Output of a DFT surrogate for known or invented materials:

ML-r²SCAN gives Sr2CdF8 (C2/m) (remark: without LO-TO splitting) a highest zone-center phonon frequency of 477 cm-1.
ML-r²SCAN gives CoAlF₆ (R3̄) (300 K) an isotopically pure lattice thermal conductivity of 16.0 W/(m K).